Estimated by a model fitted to DFT

| crystal | theory | remark | interface separation energy [J m-2] |
|---|---|---|---|
| V3B2 (100) [P4/mbm]/TmIn3 (110) [Pm-3m] stack | ML-r²SCAN+rVV10 | - | 3.14 |
| MnPt (001) [P4/mmm]/BeO (10-10) [P6_3mc] stack | ML-r²SCAN+rVV10 | this method failed a lab check: work of separation | 1.36 |